A fitted model's guesses.

Fe5CdCo6 (No. 65), (010) slab by ML-BEEF-vdW, on RPBE's structures -> N adsorption energy (BEEF-vdW) -0.62 eV
AuBiMnLi (No. 131), (102) slab by ML-DFT (r2SCAN) -> r²SCAN adsorption energy of CO -0.63 eV
NiCo4B (No. 62), (102) slab by ML-DFT (r2SCAN) -> r²SCAN adsorption energy of NH2 -0.80 eV
BeNi18Sb17 (No. 8), (001) slab by an ML model of the study of adsorption in HSE06 (starting from r2SCAN's structures) -> HSE06 adsorption energy of OH 0.06 eV